Estimated by a model fitted to DFT

At the estimated HSE06 level, Mn atom at an interstitial site [+4] in Ga2O3 (space group C2/m) (β-phase) shows a long-range migration barrier of 1.28 eV.
At the surrogate HSE06 level, a complex of P on the O sublattice and As substituting for Ga at nearest-neighbour separation in InGaZnO4 (space group P2/m) (an ordered alloy) shows a reaction energy gain for As_Ga(+2) + P_O(+3) → As_Ga–P_O(+5) of -1.21 eV.
At the estimated HSE06 level, C on As's site next to Fe on B's site in zinc-blende BAs shows a Fermi-level-dependent binding energy at the conduction band's bottom of 0.02 eV.
According to estimated HSE06, the 1NN complex of Ag at a site normally held by Ti with the C-on-Ti substitution in anatase TiO2 (space group I41/amd) (remark: shallow levels aren't counted) has a E_C − ε(0/-1) of 2.47 eV.
According to ML-predicted r2SCAN, interstitially diffusing S carrying total charge 0 in zinc-blende GaP has a hopping barrier for long-range diffusion of 0.98 eV.
According to ML-predicted HSE06, the interstitial C atom, q = +4 in GeO2 (space group P42/mnm) (rutile) has a migration barrier of 1.33 eV.
At the ML-HSE06 level, O on N's site next to O on N's site in wurtzite AlN (remark: shallow levels aren't counted) shows a position of the +2/0 level above the VBM of 4.26 eV.
At the ML-HSE06 level, the Ti_Si-Fe_i complex in β-Si3N4 (space group P63/m) (remark: shallow levels aren't counted) shows a ε(0/-1) referenced to the valence band edge of 3.84 eV.
According to ML-r2SCAN, interstitial Te with charge -2 in α-Al2O3 has an activation energy for migration of 2.44 eV.
At the surrogate HSE06 level, a complex of substitutional Al on the Si sublattice and substitutional Cl on the C sublattice in 4H-SiC (space group P63mc) (remark: shallow levels aren't counted) shows a +1/0 charge-state transition energy above the VBM of 2.52 eV.
According to ML-HSE06, an Y atom occupying a Si site beside an Ag_Hf substitution in hafnon, HfSiO4 (remark: shallow levels aren't counted) has a transition level above valence band (0/-1) of 0.84 eV.
According to estimated r2SCAN, the interstitial Br atom in the -1 charge state in fluorite CaF2 has a diffusion barrier of 0.76 eV.